Estimates, from a fitted model

compound | ML-estimated polycrystalline bulk modulus [GPa]
Al1.2Fe0.8Gd2O7Sr: 166
Te2Se: 20.1
In0.5174Ga0.0216Nb3Te4 (P6_3/m): 73
YFe3Pb2O7: 98
Tl4SiC4: 49.7
Co0.57Fe0.43O: 161
Rh0.99Si0.01: 273
Ti0.28V0.72: 140
MnAsRh0.85O0.15: 118
K2BaBe2F8: 40.1
Rh2CrSi: 222
Mn0.882Ni0.098Pb0.01Ba0.01CO3: 111
Fe2.99Ge1.01: 136
NaInGa4O8: 123
EuPt0.87Tl1.13 (Pnma): 63
Sb2SBr: 25.4
PtH: 215
PtNi2: 217
EuSi3Ni: 95
Br6Cs2S: 13.5
K2IrO3: 58
YbSb2Cu2: 74
YRu4Sb12: 100
Sb2IrRu6: 228
YAgP4O12 (P2_1/c): 60
Zn0.94Be0.06Te: 52
BiMg2SrO6: 124
Ni4GeN4: 202
MnOsGe: 171
LaRu4Sn12: 97
Au0.8Pd0.2 (Fm-3m): 175
Ga4SiC4: 155